Calculated results with some random noise added

- bulk hexagonal BN, O on the N site beside O on the N site: approximate HSE06 (remark: the host may rearrange around O_N–O_N(-2)) transition level above valence band (-1/-2) 5.02 eV
- polar orthorhombic HfO2, F at a site normally held by O and the Sc-on-Hf substitution side by side: approximate HSE06 (0/-2) level measured from the valence band maximum 5.72 eV